Properties predicted by machine learning for materials that may not exist (not simulated directly):

film of Ti$_2$O$_3$ on monolayer MoS$_2$ | ML-r2SCAN with hybrid band edges (remark: a learned potential made the glass; this method failed a lab check) | conduction band offset (barrier for electrons): 0.6 eV